Estimated by a model fitted to DFT

| formula | method | remark | result |
|---|---|---|---|
| C15 HfMo$_{2}$ (110)/hexagonal CdS (11$\bar{2}$0) interface | surrogate r2SCAN+rVV10 | this method failed a lab check: work of separation | separation work 2.44 J/m² |
| monoclinic Ta$_{6}$S (100)/hexagonal Ti (0001) interface | surrogate r2SCAN+rVV10 | - | separation work 4.12 J/m² |
| Rh (001)/NaF (001) (rock salt type) | surrogate r2SCAN+rVV10 | this method failed a lab check: a work of adhesion's change between two substrates | ideal work of separation (W$_{sep}$) 0.47 J/m² |
| tetragonal Hf$_{2}$Si (001)/trirutile MgSb$_{2}$O$_{6}$ (001) interface | surrogate r2SCAN+rVV10 | this method failed a lab check: work of separation | separation work 6.11 J/m² |
| Y (0001)/LaOBr (001) (matlockite type) | surrogate r2SCAN+rVV10 | this method failed a lab check: a work of adhesion's change between two substrates | ideal work of separation (W$_{sep}$) 0.66 J/m² |
| cubic VN (100)/tetragonal Ba$_{4}$Sb$_{2}$O (001) interface | surrogate r2SCAN+rVV10 | this method failed a lab check: work of separation | separation work 0.73 J/m² |
| antifluorite Rh$_{2}$P (111)/trigonal La$_{2}$O$_{3}$ (01$\bar{1}$1) interface | surrogate r2SCAN+rVV10 | this method failed a lab check: work of separation | separation work 1.14 J/m² |
| P-3m1 ZrTe2(0001) on Fm-3m Pb(111) | surrogate r2SCAN+rVV10 | - | separation work 0.55 J/m² |
| rhombohedral Pt$_{2}$Te$_{3}$ (0001)/hexagonal Nb$_{3}$Se$_{4}$ (10$\bar{1}$0) interface | surrogate r2SCAN+rVV10 | - | separation work 0.86 J/m² |
| cubic SrHg (100)/tetragonal TiAl (110) interface | surrogate r2SCAN+rVV10 | - | separation work 2.16 J/m² |
| cubic Cu$_{3}$Au (110)/cubic ZnSe$_{2}$ (100) interface | surrogate r2SCAN+rVV10 | this method failed a lab check: work of separation | separation work 1.51 J/m² |
| tetragonal YB$_{4}$ (100)/hexagonal TaB$_{2}$ (0001) interface | surrogate r2SCAN+rVV10 | - | separation work 2.99 J/m² |
| cubic FeCo (110)/tetragonal Hf$_{3}$Ge$_{2}$ (100) interface | surrogate r2SCAN+rVV10 | - | separation work 3.75 J/m² |
| Pt (111)/Ta-terminated TaB$_{2}$ (0001) (aluminium diboride type) | surrogate r2SCAN+rVV10 | this method has passed no lab check, and failed one on pairs that react | ideal work of separation (W$_{sep}$) 6.02 J/m² |
| L12 NbIr$_{3}$ (100)/WC-type ZrTe (11$\bar{2}$0) interface | surrogate r2SCAN+rVV10 | - | separation work 3.39 J/m² |
| tetragonal Zr$_{3}$Te (100)/MoSi2-type TaNi$_{2}$ (001) interface | surrogate r2SCAN+rVV10 | - | separation work 3.45 J/m² |